Compound & Space group & Theory & Shear modulus [GPa] \\
\hline
CaTh₂FeAs₃S & #20 & ML-r²SCAN & 44.8 \\
lanthanum aluminum silicide (La₃Al₃Si₂) & #63 & ML-r²SCAN & 43.0 \\
intermetallic Pd₂AuAg & #123 & ML-r²SCAN & 40.7 \\
intermetallic Ir₂ZnGa & #194 & ML-r²SCAN & 74 \\